Read every value below as a machine-learned estimate of what the stated method would give, not as a calculation or measurement. Some random noise has been added.

With the ML-estimated r2SCAN meta-GGA functional, the work of separation (relaxed separated slabs minus the joined interface, per unit area, with the impurity on its preferred side) for an overlayer of Ag (111) on LaInO3 (010) (orthorhombic perovskite type) with 1.1e15 atoms/cm² of F at the buried interface (remark: not checked against measurements) works out to 1.8 J/m².
The separation energy per unit area (after relaxation, impurity kept on the side that minimizes the energy) obtained with ML-estimated r2SCAN+rVV10 for the Cu (111)/VB (101) (CrB type) stack with 8.9e14 atoms/cm² of S between the layers (remark: this method has passed no lab check, and failed one on pairs that react) is about 1.1 J/m².
Modelling the Os (0001)/PdCoO2 (01-12) (delafossite type) interface after the addition of 13.1 N atoms per square nanometre (remark: this method has passed no lab check, and failed one on pairs that react) with ML-estimated r2SCAN+rVV10, one finds that the relaxed interfacial work of separation is 0.4 J/m².
Result for the CuPd (110)/HfO2 (101) (tetragonal zirconia structure) interface with 0.57 ML of S (remark: this method failed a lab check: a work of adhesion's change between two substrates), ML-estimated r2SCAN+rVV10 level, film-substrate work of separation (including relaxation, with the impurity remaining on the surface where it is more stable): 0.4 J/m².
As for the Cr (110)/Ta-terminated TaN (0001) (tungsten carbide structure) boundary decorated with H at a coverage of 0.54 ML (remark: this method has passed no lab check, and failed one on pairs that react), the work of separation (relaxed, with the impurity staying on whichever surface gives the lower energy) with ML-estimated r2SCAN+rVV10 comes out at 3.6 J/m².
System: Al3Sc (111) in contact with B-terminated HfB2 (0001) (aluminium diboride type) across an interface containing N at a coverage of 0.81 ML (remark: not checked against measurements); functional: ML-estimated r2SCAN meta-GGA; impurity-modified work of separation: 0.9 J/m².
Turning to the CuZn (110)-on-Sr2TiO4 (001) (K2NiF4 type) interface carrying O at 0.62 monolayer coverage (remark: not checked against measurements), the ML-estimated r2SCAN meta-GGA relaxed work of separation amounts to about 0.7 J/m².
The entry for the Cu (111)/ZrN (110) (rock salt type) interface with 6.8 atoms of S per square nanometre (remark: not checked against measurements) records the ML-estimated r2SCAN meta-GGA relaxed work of separation (cost per unit area of detaching the film, with the impurity on the more favourable face) as about 1.37 J/m².
